compound	space group	functional	result
Ho2(SO4)3	P2/c, monoclinic	ML-r²SCAN	constant-volume specific heat (Cv, 298 K) 0.44 J g⁻¹ K⁻¹
NdGd(PO4)2	I-4m2, tetragonal	ML-r2SCAN shifted to the HSE06 gap	lowest photon energy with direct absorption coefficient α_dir ≥ 1 μm⁻¹ 7.4 eV
IrAsO4	I41md, tetragonal	ML-r²SCAN	Curie-Weiss temperature θ_CW 8 K
BaLaAgS3	C2/m, monoclinic	ML-r2SCAN+rVV10	transverse sound velocity 2.3 km s⁻¹